These calculated values have been blurred a little, so none is exact.

The electron SBH shift that approximate r2SCAN (VASP, relaxed) assigns to Sb for Ge in plane 3 (site 4, with 4 Si as neighbours) at a contact of amorphous Ni0.50(Si,Ge)0.50 on Si0.5Ge0.5, sample 2 is -0.53 eV.
With exchange and correlation described by approximate r2SCAN (Ansatz, on VASP's structure), the electron SBH shift for B for Si in plane 1 (site 1, with 3 Co and 2 Si as neighbours) at a contact of amorphous Co0.50Si0.50 on Si, sample 1 is about -0.05 eV.
In approximate r2SCAN (VASP, relaxed), the electron SBH shift associated with substitutional Ga on the Ge site coordinated by 5 Ti and 1 Ge (site 1) in an amorphous Ti0.50(Si,Ge)0.50 contact layer on Si0.5Ge0.5 (sample 13) is -0.1 eV.
Using approximate r2SCAN (VASP, relaxed, force limit: 0.01, k points: 4, spin orbit: False), we find that the electron SBH shift for P_Si at the a-Hf0.50Si0.50/Si contact (plane 5, site 1, 4 Si neighbours, sample 2) is -0.5 eV.
Property: electron SBH shift; system: a substitutional tin impurity at the amorphous-Ti0.50Si0.50-on-Si contact (sample 10, atomic plane 1, Si site 2, first shell of 2 Ti and 2 Si); approximate HSE06 (VASP, unrelaxed) value: -0.02 eV.
Q: What is the approximate HSE06+SOC electron SBH shift for Se_Si at the a-Ti0.50Si0.50/Si contact (plane 2, site 1, 4 Si neighbours, sample 19)? A: -0.26 eV.
